Machine-learning estimates, not calculations

We ran ML-estimated HSE on the fluorine-yttrium pair (F$_{i}$–Y$_{Zr}$) in monoclinic ZrHfO$_{4}$ [Pc] (an ordered alloy) and found that its binding energy E$_{b}$ (Y$_{Zr}$ (q = -1) + F$_{i}$ (q = 0) → (Y$_{Zr}$–F$_{i}$) (q = -1), isolated defects minus complex) is 0.36 eV.
When the tin-iron pair (SnAl–FeAl) in wurtzite AlN is calculated with surrogate HSE, the binding energy E$_{b}$ (Fe$_{Al}$ (q = -1) + Sn$_{Al}$ (q = +1) → (Fe$_{Al}$–Sn$_{Al}$) (q = 0), isolated defects minus complex) is 0.65 eV.